Estimates for ideal, clean interfaces

- film of BaTiO₃(100) (Amm2) on KBr(100) (Fm3̄m): ML-estimated r2SCAN+rVV10 work of separation 0.47 J/m²
- Fm-3m YN(100) on Immm Na2PtO2(011): ML-estimated r2SCAN+rVV10 work of separation 0.48 J/m²
- film of Nb₂GaC(0001) (P6₃/mmc) on BaAu₂P₄(001) (Fddd): ML-estimated r2SCAN+rVV10 (remark: this method failed a lab check: work of separation) work of separation 3.81 J/m²
- film of Ir(111) (Fm3̄m) on PtSe₂(0001) (P3̄m1): ML-estimated r2SCAN+rVV10 work of separation 1.64 J/m²
- film of TmIn₃(110) (Pm3̄m) on Co₂Al₉(101) (P2₁/c): ML-estimated r2SCAN+rVV10 work of separation 2.27 J/m²
- film of WTe₂(001) (Pmn2₁) on TiSe₂(0001) (P3̄m1): ML-estimated r2SCAN+rVV10 work of separation 0.36 J/m²
- film of CuAl₂(101) (I4/mcm) on Ag₂ZnSnS₄(110) (I4̄2m): ML-estimated r2SCAN+rVV10 (remark: this method failed a lab check: work of separation) work of separation 1.4 J/m²
- Pm-3m TiTc(110) on P3121 Te(10-10): ML-estimated r2SCAN+rVV10 (remark: this method failed a lab check: work of separation) work of separation 2.87 J/m²
- film of Sr₄As₂O(001) (I4/mmm) on BaTiF₆(112̄0) (R3̄m): ML-estimated r2SCAN+rVV10 work of separation 0.48 J/m²
- film of Mg(0001) (P6₃/mmc) on CdTe(111)B (F4̄3m): ML-estimated r2SCAN+rVV10 (remark: this method failed a lab check: work of separation) work of separation 0.68 J/m²
- film of TiSi₂(010) (Cmcm) on Ba₄As₂O(110) (I4/mmm): ML-estimated r2SCAN+rVV10 (remark: this method failed a lab check: work of separation) work of separation 0.88 J/m²
- I4/mmm Pt2Si(112) on I4/mcm W2B(001): ML-estimated r2SCAN+rVV10 work of separation 4.54 J/m²
- film of NbSi₂(101̄0) (P6₂22) on Zr₅Te₄(100) (I4/m): ML-estimated r2SCAN+rVV10 work of separation 1.25 J/m²
- film of LaGaO₃(001) (Pnma) on Si₃N₄(101̄0) (P31c): ML-estimated r2SCAN+rVV10 work of separation 3.93 J/m²
- C2/m TaSb2(10-1) on Cmcm MgTi2O5(001): ML-estimated r2SCAN+rVV10 (remark: this method failed a lab check: work of separation) work of separation 0.76 J/m²
- film of TiRu(111) (Pm3̄m) on Ba₂ZnSb₂(010) (Ibam): ML-estimated r2SCAN+rVV10 (remark: this method failed a lab check: work of separation) work of separation 1.83 J/m²
- film of Au(110) (Fm3̄m) on NiAl(111) (Pm3̄m): ML-estimated r2SCAN+rVV10 work of separation 3.17 J/m²
- film of PtCoO₂(0001) (R3̄m) on NbGe₂(0001) (P6₂22): ML-estimated r2SCAN+rVV10 work of separation 5.71 J/m²
- Fm-3m Ir(100) on Cmcm BaPdS2(110): ML-estimated r2SCAN+rVV10 (remark: this method failed a lab check: work of separation) work of separation 2.05 J/m²
- film of Mo₂C(101) (Pbcn) on BeS(111)A (F4̄3m): ML-estimated r2SCAN+rVV10 (remark: this method failed a lab check: work of separation) work of separation 2.25 J/m²
- film of HoTe(100) (Fm3̄m) on 4H SiC(101̄0): ML-estimated r2SCAN+rVV10 (remark: this method failed a lab check: work of separation) work of separation 1.96 J/m²
- Pnma Pt2Ge3(100) on Fm-3m NdSe(100): ML-estimated r2SCAN+rVV10 work of separation 1.84 J/m²
- film of PtS(101) (P4₂/mmc) on TiNiSn(110) (F4̄3m): ML-estimated r2SCAN+rVV10 work of separation 2.49 J/m²
- film of YZn(100) (Pm3̄m) on CuInTe₂(110) (I4̄2d): ML-estimated r2SCAN+rVV10 (remark: this method failed a lab check: work of separation) work of separation 2.07 J/m²
- Pm-3m ScPt3(100) on Pnma Cr3C(011): ML-estimated r2SCAN+rVV10 work of separation 4.61 J/m²
- P63/mmc MoS2(0001) on P42/mnm CoF2(101): ML-estimated r2SCAN+rVV10 work of separation 0.34 J/m²
- film of Ru₂B₃(101̄0) (P6₃/mmc) on Ir(110) (Fm3̄m): ML-estimated r2SCAN+rVV10 work of separation 4.87 J/m²
- film of ZrTe₅(010) (Cmcm) on WSi₂(110) (I4/mmm): ML-estimated r2SCAN+rVV10 work of separation 0.93 J/m²
- film of GaAs(100) (F4̄3m) on VFeSb(100) (F4̄3m): ML-estimated r2SCAN+rVV10 work of separation 2.47 J/m²
- Fm-3m Co(111) on P63mc GaN(10-10): ML-estimated r2SCAN+rVV10 (remark: this method failed a lab check: work of separation) work of separation 2.32 J/m²
- AgMg(110)/Sb₂O₃(100) (valentinite type) interface: ML-estimated r2SCAN+rVV10 (remark: this method failed a lab check: a work of adhesion's change between two substrates) work of separation 0.3 J/m²
- P4/mmm MnAl(001) on Fd-3m Fe3O4(100): ML-estimated r2SCAN+rVV10 work of separation 3.03 J/m²